Machine-learning estimates, not calculations

Task: estimate the estimated r2SCAN+rVV10 result for ThCl<sub>4</sub>(101) [I4<sub>1</sub>/amd] with an AuZn(100) [Pm-3m] overlayer (remark: this method failed a lab check: work of separation).
Answer: ideal work of separation 0.31 J m⁻²

Task: estimate the estimated r2SCAN+rVV10 result for KNbO<sub>3</sub>(100) [Amm2] with a NaBr(100) [Fm-3m] overlayer.
Answer: ideal work of separation 0.32 J m⁻²

Q: What does estimated r2SCAN+rVV10 give for TaON(100) [P2<sub>1</sub>/c] with a RbAlF<sub>4</sub>(001) [P4/mbm] overlayer?
A: The ideal work of separation is 0.25 J m⁻².

Task: estimate the estimated r2SCAN+rVV10 result for P212121 BaSiO3(001) on Pnma Rb2ZnCl4(001).
Answer: ideal work of separation 0.46 J m⁻²

Task: estimate the estimated r2SCAN+rVV10 result for BN(0001) [P6<sub>3</sub>/mmc] with an InAs(110) [F-43m] overlayer.
Answer: ideal work of separation 0.26 J m⁻²

Q: What does estimated r2SCAN+rVV10 give for Zr<sub>3</sub>GeO<sub>8</sub>(101) [I-42m] with a Zr<sub>3</sub>Al<sub>3</sub>C<sub>5</sub>(0001) [P6<sub>3</sub>/mmc] overlayer (remark: this method failed a lab check: work of separation)?
A: The ideal work of separation is 2.55 J m⁻².

Task: estimate the estimated r2SCAN+rVV10 result for ScF<sub>3</sub>(110) [Pm-3m] with a CuAl(001) [C2/m] overlayer (remark: this method failed a lab check: work of separation).
Answer: ideal work of separation 0.8 J m⁻²

Q: What does estimated r2SCAN+rVV10 give for I213 Hg3S2Cl2(100) on Pm-3m KZnF3(100)?
A: The ideal work of separation is 0.51 J m⁻².

Q: What does estimated r2SCAN+rVV10 give for RuSi(110) [P2<sub>1</sub>3] with a KBr(100) [Fm-3m] overlayer?
A: The ideal work of separation is 0.36 J m⁻².

Task: estimate the estimated r2SCAN+rVV10 result for Pnma Sb2Se3(101) on F-43m AlAs(110).
Answer: ideal work of separation 0.76 J m⁻²

Q: What does estimated r2SCAN+rVV10 give for Mg(0001) bonded to lithium niobate-structured LiTaO<sub>3</sub>(10−10) (remark: this method failed a lab check: a work of adhesion's change between two substrates)?
A: The ideal work of separation is 1.16 J m⁻².

Task: estimate the estimated r2SCAN+rVV10 result for Pnma Sn2S3(001) on Pnma PbCl2(001).
Answer: ideal work of separation 0.25 J m⁻²

Task: estimate the estimated r2SCAN+rVV10 result for GaN(10-10) [P6<sub>3</sub>mc] with a ZrNi<sub>3</sub>(10-10) [P6<sub>3</sub>/mmc] overlayer (remark: this method failed a lab check: work of separation).
Answer: ideal work of separation 3.15 J m⁻²

Q: What does estimated r2SCAN+rVV10 give for GaPO<sub>4</sub>(0001) [P3<sub>1</sub>21] with a PdAs<sub>2</sub>(111) [Pa-3] overlayer (remark: this method failed a lab check: work of separation)?
A: The ideal work of separation is 1.52 J m⁻².

Task: estimate the estimated r2SCAN+rVV10 result for K(111) [Im-3m] with a Co<sub>2</sub>Al<sub>9</sub>(101) [P2<sub>1</sub>/c] overlayer.
Answer: ideal work of separation 0.94 J m⁻²

Task: estimate the estimated r2SCAN+rVV10 result for Co(100) [Fm-3m] with a Ru(10-11) [P6<sub>3</sub>/mmc] overlayer.
Answer: ideal work of separation 4.83 J m⁻²

Q: What does estimated r2SCAN+rVV10 give for Pd<sub>3</sub>B(001) [Pnma] with a TiN(100) [Fm-3m] overlayer?
A: The ideal work of separation is 2.07 J m⁻².

Task: estimate the estimated r2SCAN+rVV10 result for P6/mmm YCo5(11-21) on I4/mmm MoSi2(101).
Answer: ideal work of separation 4.03 J m⁻²

Task: estimate the estimated r2SCAN+rVV10 result for LiNbO<sub>2</sub>(0001) [P6<sub>3</sub>/mmc] with an Ag<sub>2</sub>SO<sub>4</sub>(001) [Fddd] overlayer.
Answer: ideal work of separation 1.08 J m⁻²

Q: What does estimated r2SCAN+rVV10 give for Cu(001) bonded to rutile-structured SnO<sub>2</sub>(100) (remark: this method failed a lab check: a work of adhesion's change between two substrates)?
A: The ideal work of separation is 1.41 J m⁻².

Q: What does estimated r2SCAN+rVV10 give for YB<sub>6</sub>(110) [Pm-3m] with a Cu<sub>6</sub>Sn<sub>5</sub>(100) [C2/c] overlayer?
A: The ideal work of separation is 1.8 J m⁻².

Task: estimate the estimated r2SCAN+rVV10 result for ScN(100) [Fm-3m] with a La(0001) [P6<sub>3</sub>/mmc] overlayer (remark: this method failed a lab check: work of separation).
Answer: ideal work of separation 1.57 J m⁻²

Task: estimate the estimated r2SCAN+rVV10 result for HoRh(110) [Pm-3m] with a ThN(100) [Fm-3m] overlayer.
Answer: ideal work of separation 2.17 J m⁻²

Q: What does estimated r2SCAN+rVV10 give for GaS(0001) [P6<sub>3</sub>/mmc] with an Ir<sub>4</sub>Si<sub>5</sub>(10-1) [P2<sub>1</sub>/m] overlayer (remark: this method failed a lab check: work of separation)?
A: The ideal work of separation is 0.62 J m⁻².

Task: estimate the estimated r2SCAN+rVV10 result for Immm V3B4(001) on P63/mmc WB2(0001).
Answer: ideal work of separation 5.56 J m⁻²

Q: What does estimated r2SCAN+rVV10 give for MgO<sub>2</sub>H<sub>2</sub>(0001) [P-3m1] with a Cd(0001) [P6<sub>3</sub>/mmc] overlayer (remark: this method failed a lab check: work of separation)?
A: The ideal work of separation is 0.32 J m⁻².

Q: What does estimated r2SCAN+rVV10 give for I41/amd YSi2(101) on P63/mcm Ti5Si3(10-10)?
A: The ideal work of separation is 3.5 J m⁻².

Task: estimate the estimated r2SCAN+rVV10 result for YH<sub>2</sub>(111) [Fm-3m] with a LiZn(100) [Fd-3m] overlayer.
Answer: ideal work of separation 1.28 J m⁻²

Task: estimate the estimated r2SCAN+rVV10 result for Rh(001) on Ta-ended TaB2(0001) (aluminium diboride structure) (remark: this method has passed no lab check, and failed one on pairs that react).
Answer: ideal work of separation 6.74 J m⁻²

Q: What does estimated r2SCAN+rVV10 give for Pm-3m HoTl(110) on I4/m Nb5Te4(100)?
A: The ideal work of separation is 1.06 J m⁻².

Q: What does estimated r2SCAN+rVV10 give for RuAl(110) [Pm-3m] with a PdAs<sub>2</sub>(111) [Pa-3] overlayer?
A: The ideal work of separation is 2.9 J m⁻².

Task: estimate the estimated r2SCAN+rVV10 result for Ni<sub>3</sub>N(11-21) [P6<sub>3</sub>22] with a MnAs(10-10) [P6<sub>3</sub>/mmc] overlayer.
Answer: ideal work of separation 2.27 J m⁻²